Within ML-r²SCAN+U, Hf2O5Ti (P1) is found to have a G-modulus of 84 GPa.

Within ML-r²SCAN+rVV10, BaCl4K2 (I4/mmm) is found to have a G-modulus of 8 GPa.